tetragonal Mg3CoFe8O16 in P-4m2 by ML-r2SCAN+U and HSE06 → highest polar longitudinal optical phonon frequency 689 1/cm
trigonal Pb2Cl3Br in P-3m1, at 300 kelvin by ML-DFT (r2SCAN) → phonon frequency below which 90% of the heat is carried 99 1/cm
triclinic C12H8CoN8 in P-1 by ML-r2SCAN+rVV10 shifted to the HSE06 gap → long-wavelength Δn 0.42
monoclinic SrAu2F10 in Cc by ML-r2SCAN+rVV10 → predicted smallest same-k valence-to-conduction gap with SOC 1.72 eV